Sm4Ir3In in P4/mmm, #123 / ML-r2SCAN meta-GGA / solar-weighted absorptance of an optically thick sample 41.5 %
AlIn3GaSn3 in Cmmm, #65 / ML-r2SCAN meta-GGA / solar-weighted absorptance of an optically thick sample 12.2 %
Sc4HfP5 in I4/mmm, #139 / ML-r2SCAN meta-GGA / solar-weighted absorptance of an optically thick sample 58.1 %
Sc16Zn7NiSn8C8 in Cm, #8 / ML-r2SCAN meta-GGA / solar-weighted absorptance of an optically thick sample 48.3 %
FePd2Au5 in I4/mmm, #139 / ML-r2SCAN meta-GGA / solar-weighted absorptance of an optically thick sample 32.8 %
LaAuSc in P-6m2 / ML-r2SCAN meta-GGA / solar-weighted absorptance of an optically thick sample 39.7 %
Sr3Zn2Si4 in C2/m, #12 / ML-r2SCAN meta-GGA / solar-weighted absorptance of an optically thick sample 58.6 %
Ba5V5Ga20Ir12Ru8 in P1 / ML-r2SCAN meta-GGA / solar-weighted absorptance of an optically thick sample 45.6 %
BaTiF3 in Pm-3m, #221 / ML-r2SCAN+U / solar-weighted absorptance of an optically thick sample 78.5 %
ThCuAl in P-62m, #189 / ML-r2SCAN meta-GGA / solar-weighted absorptance of an optically thick sample 36.5 %
ZrNi5Ga2 in Pbam / ML-r2SCAN meta-GGA / solar-weighted absorptance of an optically thick sample 38.9 %
Y5Si6 in Cmmm / ML-r2SCAN meta-GGA / solar-weighted absorptance of an optically thick sample 47.4 %